Compound	Space group	Method	Remark	Result
a-W₀.₆₈Zn₀.₀₇Sb₀.₂₅	-	ML-r2SCAN+rVV10	a learned potential made the glass	density (d) 14.24 g/cm^3
Li₁₈Cd₁₁Si₉InHTe₃₉	P1, triclinic	ML-r2SCAN meta-GGA	-	electronic part of the relative permittivity at the r²SCAN level 6.24